Surrogate-model predictions for real and hypothetical materials (not calculations).

Q: What does ML-HSE06 hybrid DFT give for Ba2NiGa [Amm2]?
A: The estimated band gap E_g is 0.00 eV.

Task: estimate the ML-r²SCAN+U+rVV10 result for a (111) slab of Cu3VO4 [C2].
Answer: ionisation energy 5.64 eV

Q: What does ML-r²SCAN with HSE06 band edges give for the interface between NiSi and α-Ga2O3 (11-20) (remark: this method failed a lab check)?
A: The Schottky barrier to the conduction band is 0.36 eV.

Task: estimate the ML-r²SCAN+rVV10 with HSE06 band edges result for P-31m BaSb2O6(10-11) on I-4 ZnAl2Se4(100).
Answer: valence band offset (film relative to the substrate) -2.38 eV

Task: estimate the ML-r2SCAN meta-GGA result for a-Si–Ta–Zr–O (21.7 at.% Si, 5.8 at.% Ta, 4.9 at.% Zr and 67.6 at.% O) (remark: a learned potential made the glass).
Answer: ε_s 6.70

Task: estimate the ML-r²SCAN+rVV10 with HSE06 band edges result for Rb on K's site in K4Rb2Na6Sb3P [Fm-3m] (in the growth that favours it most) (remark: further charges may be stable).
Answer: energy of defect formation with the Fermi level at the gap centre -0.04 eV

Task: estimate the ML-r2SCAN meta-GGA result for BaInReO6 [P-31c] (remark: without LO-TO splitting).
Answer: highest phonon wavenumber at q = 0 (without LO–TO splitting) 772 cm^-1

Q: What does ML-r²SCAN+D4 give for As3Te4 [Cmmm]?
A: The incompressibility is 51.6 GPa.